Rough figures, taken from calculations and perturbed at random

Task: estimate the approximate HSE06 result for P at a site normally held by Si with substitutional Ti on the Si site as its nearest neighbour in β-Si3N4.
Answer: binding energy with pair and constituents neutral 2.22 eV

Q: What does approximate HSE06 give for a single O interstitial paired with a single Si vacancy at nearest-neighbour distance in 4H-SiC (P63mc) (remark: v_Si–O_i(-2) can rearrange into a lower defect; v_Si–O_i can rearrange into a lower defect; v_Si can rearrange into a lower defect)?
A: The binding energy for v_Si(-2) + O_i(0) → v_Si–O_i(-2) is 2.21 eV.